ML-r2SCAN predicts that Pb52C32H16 glass (2.248 g/cm3) (remark: a learned potential made the glass) has a dielectric constant κ (static) of 20.6.
ML-r2SCAN gives 80B2O3-20Al2O3 glass (mol%) (remark: a learned potential made the glass) a dielectric constant κ (static) of 4.04.
ML-r2SCAN predicts that amorphous Mo63Si37 oxide (remark: a learned potential made the glass) has a dielectric constant κ (static) of 8.2.
ML-r2SCAN predicts that amorphous Hf79La21 oxynitride with 14% N (remark: a learned potential made the glass) has a dielectric constant κ (static) of 21.9.